Zn2RhOF5 (Cmmm) was studied in ML-r²SCAN+rVV10, where its bulk modulus equals 123 GPa.
Au4In3Sn3 intermetallic (P3m1) was studied in ML-DFT (r2SCAN), where its bulk modulus equals 75 GPa.